# Neural-network predictions for known or invented materials

Pd2Mg2Sr (space group I4/mmm, no. 139) by ML-r2SCAN => predicted band gap with spin-orbit coupling 0.00 eV
AuPb (space group Fm-3m, no. 225), In at the Pb position, optimal growth conditions for forming the defect by ML-r2SCAN+rVV10 with HSE06 band edges (remark: further charges may be stable) => formation energy with Fermi level at valence band top (charge -1) 0.90 eV
BiBa2CsI2 (space group P-3m1, no. 164) by ML-HSE06 => refractive index 2.25
ZnPd3B (space group Cmmm, no. 65) by ML-r2SCAN => permittivity at 633 nm (ε1) -0.4
SrTiRh2 (space group P4/mmm) by ML-r2SCAN => states at Fermi level 0.486 per eV per atom
GeB4CO6 (space group F-43m, no. 216) by ML-r2SCAN+rVV10 => gap slope with pressure 26 meV/GPa
RbBiS2 (space group R-3m) by ML-r2SCAN+rVV10 => hole mass (along c) 7.4 m_e
ZnYMo2O8 (space group I-4) by ML-r2SCAN+U and HSE06 => largest longitudinal e 0.52 C/m²
Zr6As2O (space group C2/m, no. 12) by ML-r2SCAN => daylight through a 10 nm film 23.2 %
Sn3Zn2Pt2 (space group Cmmm) by ML-r2SCAN => absorption of a small sphere in water (700 to 1350 nm) 3.71 μm²/μm³
Zn4PdNi3 (space group P4/mmm, no. 123) by ML-r2SCAN => elastic constant (C33) 188 GPa
strontium digallide (space group I41/amd, no. 141) by ML-r2SCAN => lowest plasmon 12.0 eV
Ca2TaAu (space group P4/mmm) by ML-r2SCAN => hydrostatic bulk modulus 51 GPa
Sb2H9C7SN5 (space group P21, no. 4) by ML-r2SCAN+SOC => conduction spin splitting 8.1 meV
rhodium orthovanadate (space group C2/m, no. 12) by ML-r2SCAN shifted to the HSE06 gap => direct absorption at 589 nm 0.0 per μm
Hg2NiS (space group R3m, no. 160) by ML-r2SCAN => least unscreened plasma energy over polarisations 2.23 eV